Crystal & Theory & Remark & ΔVt [V] \\
\hline
a-SiO2/a-HfO2 interface with Pa–Po oxide interlayer (cation ratio 50:50) & ML-DFT-r2SCAN & a learned potential made the glass; this method failed a lab check; the HfO2 is largely crystalline & -0.743 \\
a-SiO2/a-HfO2 interface with Al–Sn oxide interlayer (cation ratio 50:50) & ML-DFT-r2SCAN & a learned potential made the glass; this method failed a lab check; the HfO2 is largely crystalline & 0.047 \\
a-SiO2/a-HfO2 interface with Li–Ta oxide interlayer (cation ratio 75:25) & ML-DFT-r2SCAN & a learned potential made the glass; this method failed a lab check; the HfO2 is largely crystalline & -0.818 \\
amorphous SiO2/HfO2 stack with a layer of aluminum oxide at a cation areal density of 3.6×10¹⁴ cm⁻² & ML-DFT-r2SCAN & a learned potential made the glass; this method failed a lab check; the HfO2 is largely crystalline & 0.200 \\